Q: What does ML-r²SCAN give for ScZrPt3 (Cmcm)?
A: The intensity reflection coefficient at 450 nm is 44 %.

Task: estimate the ML-r²SCAN result for cubic CoGaPtRh (F-43m).
Answer: intensity reflection coefficient at 450 nm 52 %

Task: estimate the ML-r²SCAN result for Sc2RhZn (Pmma).
Answer: intensity reflection coefficient at 450 nm 39 %

Task: estimate the ML-r²SCAN result for Ca5Au (Amm2).
Answer: intensity reflection coefficient at 450 nm 63 %

Q: What does ML-r²SCAN give for tetragonal AgAu2BSr (P4/nmm)?
A: The intensity reflection coefficient at 450 nm is 54 %.

Q: What does ML-r²SCAN give for hexagonal Ni25Pr4 (P6/mmm)?
A: The intensity reflection coefficient at 450 nm is 58 %.

Task: estimate the ML-r²SCAN result for tetragonal AgIn5Mg4 (P4/mmm).
Answer: intensity reflection coefficient at 450 nm 83 %

Q: What does ML-r²SCAN give for InZn2 (Fd-3m)?
A: The intensity reflection coefficient at 450 nm is 90 %.

Q: What does ML-r²SCAN give for orthorhombic CuLa3Zn3 (Imm2)?
A: The intensity reflection coefficient at 450 nm is 60 %.

Q: What does ML-r²SCAN give for tetragonal AlLaMgPt2 (I-4m2)?
A: The intensity reflection coefficient at 450 nm is 42 %.

Q: What does ML-r²SCAN give for orthorhombic P8Pt28Sb21TaU14 (Pmm2)?
A: The intensity reflection coefficient at 450 nm is 47 %.

Task: estimate the ML-r²SCAN result for cubic AlCoSc (F-43m).
Answer: intensity reflection coefficient at 450 nm 52 %

Task: estimate the ML-r²SCAN result for rhombohedral Co2GaNi2 (R-3m).
Answer: intensity reflection coefficient at 450 nm 54 %

Task: estimate the ML-r²SCAN result for Pd2Rh4Cu3 (P42/mmc).
Answer: intensity reflection coefficient at 450 nm 69 %

Q: What does ML-r²SCAN give for orthorhombic Al5Mg (Cmcm)?
A: The intensity reflection coefficient at 450 nm is 91 %.

Q: What does ML-r²SCAN give for cubic Al5La2Pd3 (F-43m)?
A: The intensity reflection coefficient at 450 nm is 49 %.

Q: What does ML-r²SCAN give for Ca2GaCuIr (P1)?
A: The intensity reflection coefficient at 450 nm is 48 %.

Task: estimate the ML-r²SCAN result for hexagonal MgSiY (P-6m2).
Answer: intensity reflection coefficient at 450 nm 48 %

Q: What does ML-r²SCAN give for Ti4AgGaN2 (Immm)?
A: The intensity reflection coefficient at 450 nm is 50 %.

Task: estimate the ML-r²SCAN result for hexagonal SrZn5 (P6/mmm).
Answer: intensity reflection coefficient at 450 nm 66 %

Q: What does ML-r²SCAN give for Zr4In2GeI (P-3m1)?
A: The intensity reflection coefficient at 450 nm is 46 %.

Task: estimate the ML-r²SCAN result for Hf3Mg9Al5Ag4Pt15 (P63/mcm).
Answer: intensity reflection coefficient at 450 nm 53 %

Task: estimate the ML-r²SCAN result for tetragonal Ag6Al2Ca13Sn2 (P4/mbm).
Answer: intensity reflection coefficient at 450 nm 53 %

Task: estimate the ML-r²SCAN result for hexagonal LaY11 (P6/mmm).
Answer: intensity reflection coefficient at 450 nm 56 %

Q: What does ML-r²SCAN give for tetragonal AgGe2Mg2SrZn (I-4m2)?
A: The intensity reflection coefficient at 450 nm is 51 %.

Task: estimate the ML-r2SCAN+rVV10 result for orthorhombic ordered YTe0.75Se0.25 (Cmmm).
Answer: intensity reflection coefficient at 450 nm 17 %

Q: What does ML-r²SCAN give for Ti4SiPN2 (P-6m2)?
A: The intensity reflection coefficient at 450 nm is 54 %.

Q: What does ML-r2SCAN+rVV10 give for monoclinic As2La6STe3 (C2/m)?
A: The intensity reflection coefficient at 450 nm is 27 %.

Q: What does ML-r²SCAN give for cubic InO6PtSn2 (Fm-3m)?
A: The intensity reflection coefficient at 450 nm is 17 %.

Q: What does ML-r²SCAN give for orthorhombic NiTe4Y (Cmcm)?
A: The intensity reflection coefficient at 450 nm is 40 %.

Q: What does ML-r2SCAN+rVV10 give for Nb3ZnGaRh3Se14 (P-421m)?
A: The intensity reflection coefficient at 450 nm is 39 %.

Q: What does ML-r²SCAN give for tetragonal Ba2Co22Ga8Ni5Rb (P-4m2)?
A: The intensity reflection coefficient at 450 nm is 54 %.